Estimates, from a fitted model

For each compound: ML-estimated in-plane lattice constant [ångströms]; ML-estimated bulk modulus B [GPa]; ML-estimated formation energy [eV/atom]
SrSi4O9 (P321) is 7.84, 121, -3.20
Eu2Li6P5 (I4/mmm) is 4.262, 41.1, -0.98
HoSnW2 (Fm-3m) is 6.251, 152, -0.13
Eu3As2Se8 (R-3c) is 10.02, 41.4, -1.18
NdAgP2 (I4/mmm) is 4.030, 90, -0.87
SmAgSF (P4/nmm) is 3.946, 80, -2.34
La2Br3N (I41/a) is 7.88, 42.3, -2.23
CaPdO2 (P3221) is 4.921, 109, -1.99
Ba2LuMn3O6 (P4/mmm) is 4.428, 104, -2.72
YbB2Pd2C (I4/mmm) is 3.727, 164, -0.51
Y0.99Eu0.01OCl (P4/nmm) is 3.941, 89, -3.52
Cr0.95Co0.05 (Im-3m) is 4.234, 170, 0.07
VFe2 (Fd-3m) is 5.261, 197, -0.12
CsRbSe2 (I-42d) is 10.25, 14.7, -1.11
PtSi4 (I4/mmm) is 5.009, 150, -0.22
CePtGe3 (I4mm) is 4.430, 104, -0.76